According to ML-r²SCAN, tetragonal Pd₃Ir (102) [P4/mmm] has a work function of 5.14 eV.
According to ML-r2SCAN+rVV10, Cs3BiTe3 [Pnma] has a hole mass of 3.5 m_e.
According to ML-r²SCAN, monoclinic Nb₂Sr₂O₇ (001) [C2/m] (from the bulk band edges) has an ionization energy of 7.38 eV.
According to ML-r2SCAN+rVV10, tetragonal AuCs₂ICl₆ [I4/mmm] has an estimated band gap of 0.94 eV.
At the ML-DD-RSH-CAM level, a F_Te center in rhombohedral Bi₃SbTe₆ [R3̄m] (remark: further charges may be stable) shows a transition level above valence band (+1/0) of 0.57 eV.
According to ML-r²SCAN, a V_O⁰ center in monoclinic TiAlPrBaO₆ [Pc] (oxygen chemical potential at its upper limit) has a formation energy of 6.21 eV.
According to ML-r²SCAN, rhombohedral Mg₄Nd₈Ba₄S₅O₁₅ [R3m] (remark: without LO-TO splitting) has a highest zone-center phonon of 645 cm⁻¹.
According to ML-r²SCAN, the (111) surface of Si3Co [Pm-3m] has an adsorption energy of OH by r2SCAN of -0.89 eV.
According to ML-r2SCAN+rVV10 with HSE06 band edges, a V_Br center in trigonal SnScRbBr₆ [P312] (remark: further charges may be stable) has a transition level above valence band (+1/0) of 2.18 eV.
At the ML-r2SCAN+rVV10 level, the Au(110)/BiOCl monolayer contact shows a unrelaxed work of separation of 0.44 J/m².
At the ML-r²SCAN level, the Al₂O₃/crystalline W₃YN₄ interface, with 4.5 interfacial O atoms per nm² (remark: a learned potential made the glass) shows a unrelaxed work of separation of 3.53 J/m².
At the ML-r2SCAN with HSE06 band edges level, the interface between MoB and 4H-SiC(0001̄) (remark: this method failed a lab check) shows an electron barrier of 1.24 eV.
According to ML-r²SCAN, Ta2PdK5 [C2/m] has a formation energy of 0.14 eV per atom.
At the ML-r2SCAN+U level, monoclinic MnSbO₄ (010) [P2/c] (from the bulk band edges) shows an ionization energy of 6.70 eV.
According to ML-r²SCAN, Tl in W at 600 K has a free energy of segregation to grain boundaries of -1.89 eV.
According to ML-r2SCAN+rVV10, the (101) surface of Ag3MoO2F8 [P21] (from the bulk band edges) has an ionization energy of 7.52 eV.
According to ML-r²SCAN, orthorhombic SnInRhRu [Pmmm] has a plasma frequency of 4.42 eV.
At the ML-r2SCAN+rVV10 level, the scheelite-structured BaWO₄(001)–Cu(001) interface (remark: this method failed a lab check) shows a work of separation of 0.63 J/m².
At the ML-r2SCAN+rVV10 level, amorphous La₈₁N₁₉ (at.%, 2.488 g/cm3) (remark: a learned potential made the glass) shows a formation energy of -0.37 eV/atom.
At the ML-DD-RSH-CAM level, a Bi_As center in tetragonal SnZn₂As₂Se [I4̄m2] (remark: further charges may be stable) shows a transition level above valence band (0/-1) of 1.06 eV.
According to ML-r2SCAN+rVV10, amorphous (ZrO₂)₀.₈₇₆(Lu₂O₃)₀.₁₂₄ (remark: a learned potential made the glass) has a formation energy of -3.70 eV/atom.
According to an ML model of a dielectric-dependent hybrid + spin-orbit coupling, the BaTi₀.₇₅Zr₀.₂₅O₃–SrSn₀.₅Hf₀.₅O₃ heterointerface, pseudomorphic on K₀.₅Ag₀.₅TaO₃(001) (remark: this method failed a lab check) has a hole barrier from the first layer into the second of 0.76 eV.
According to ML-r²SCAN, tetragonal AgZr₄S₂ [I4/mmm] has a shear modulus of 42.9 GPa.
At the ML-r2SCAN with hybrid band edges level, amorphous Si0.6Al0.4O1.8 on monolayer WS2 (remark: a learned potential made the glass; this method failed a lab check) shows an electron barrier of 2.34 eV.